ML-HSE06 gives SeOF4 (I4) a predicted SOC-corrected minimum direct gap of 5.97 eV.
ML-r2SCAN gives Sn2As5 (C2/m) a highest long-wavelength LO phonon frequency ωLO of 255 cm-1.